Estimated by a model fitted to DFT

Within ML-estimated HSE06, Ga substituting for B paired with an extra, interstitial Ni atom in cubic BN is found to have a binding energy of the pair in charge state +1 of 0.26 eV.
Within ML-estimated HSE06, the N_O-Si_Zr complex in HfZrO4 in Pc (an ordered alloy) is found to have an energy lowering upon pairing, N_O(-1) + Si_Zr(0) → N_O–Si_Zr(-1) of 0.49 eV.
A nearest-neighbor pair of F in place of one O atom and a B atom occupying a Hf site in monoclinic HfO2 was studied in surrogate HSE06, where its fixed-charge binding energy for B_Hf(+1) + F_O(+1) → B_Hf–F_O(+2) equals 0.41 eV.
A defect pair of vanadium in an interstitial position and substitutional Sn on the Al site in wurtzite AlN in P6_3mc was studied in ML-DFT-HSE06, where its binding energy (positive if they attract) (Fermi level at the valence band's top) equals -1.57 eV.
Within ML-HSE06, the nearest-neighbour pair of Fe occupying one Ga site and substitutional Zr on the Ga site in wurtzite GaN in P63mc is found to have a charge-neutral pair binding energy of 1.15 eV.
N on C's site next to interstitial Mn in 4H-SiC in P63mc was studied in ML-predicted HSE06, where its complex binding energy with E_F at the conduction band's bottom equals 1.01 eV.
Within ML-estimated HSE06, N at an interstitial site directly beside a single Lu atom replacing Al in alpha-Al2O3 is found to have a binding energy (positive if they attract) (Lu_Al(0) + N_i(+2) → Lu_Al–N_i(+2)) of 0.34 eV.
A complex of Fe at an interstitial site and a single Ag atom replacing Si at nearest-neighbour separation in Si-I was studied in surrogate HSE06, where its binding energy of the pair in charge state 0 equals 1.07 eV.
The In_Ga-Si_O pair in β-Ga2O3 was studied in estimated HSE06, where its binding energy for In_Ga(0) + Si_O(+2) → In_Ga–Si_O(+2) equals 0.13 eV.